Estimated by a model fitted to DFT

ML-r2SCAN+rVV10 gives tetragonal W5Si3 (101) grown on cubic Pb (100) a work of separation of 1.95 J/m².
ML-r2SCAN+rVV10 gives cubic LaNi2 (111) grown on trigonal SrMg2As2 (0001) (remark: this method failed a lab check: work of separation) a work of separation of 1.23 J/m².
ML-r2SCAN+rVV10 predicts that trigonal Ti2O (0001) grown on rhombohedral B6P (0001) (remark: this method failed a lab check: work of separation) has a work of separation of 5.72 J/m².
ML-r2SCAN+rVV10 predicts that hexagonal Os (0001) grown on hexagonal V2GaC (0001) has a work of separation of 6.39 J/m².
ML-r2SCAN+rVV10 gives hexagonal CuS (0001) grown on hexagonal MgMoN2 (0001) (remark: this method failed a lab check: work of separation) a work of separation of 2.24 J/m².
ML-r2SCAN+rVV10 predicts that Pnma NiSi(011) on P63/mmc TlInS2(0001) (remark: this method failed a lab check: work of separation) has a work of separation of 0.51 J/m².
ML-r2SCAN+rVV10 predicts that Cmcm TiSi2(001) on I41/amd MoB(001) has a work of separation of 3.43 J/m².
ML-r2SCAN+rVV10 predicts that cubic Ir (111) grown on tetragonal Pt3Ge (112) has a work of separation of 3.81 J/m².
ML-r2SCAN+rVV10 gives cubic Pt (100) grown on rhombohedral Ni3Se2 (10-11) a work of separation of 2.51 J/m².
ML-r2SCAN+rVV10 predicts that Fm-3m NaCl(100) on I4/mmm SnF4(001) has a work of separation of 0.26 J/m².
ML-r2SCAN+rVV10 predicts that cubic NdHg (110) grown on tetragonal NbRu (111) has a work of separation of 3.25 J/m².
ML-r2SCAN+rVV10 predicts that orthorhombic GdGaO3 (110) grown on rhombohedral ZnPtF6 (01-12) has a work of separation of 1.41 J/m².